Machine-learning estimates, not calculations

compound, symmetry, case, functional, result
4H-SiC, P63mc, Si on C's site next to Ta on C's site, estimated HSE06, binding energy E_b for neutral defects (> 0 is attractive) 0.23 eV
theta-aluminum oxide, -, As substituting for Al complexed with Mg substituting for Al (As_Al–Mg_Al), estimated HSE06, binding energy E_b for As_Al⁺ + Mg_Al⁻ ⇌ (As_Al–Mg_Al)⁰ (> 0 is attractive) 0.59 eV
monoclinic HfO2, P21/c, La on Hf's site next to P on O's site, estimated HSE06, binding energy E_b for La_Hf⁻ + P_O⁵⁺ ⇌ (La_Hf–P_O)⁴⁺ (> 0 is attractive) 1.66 eV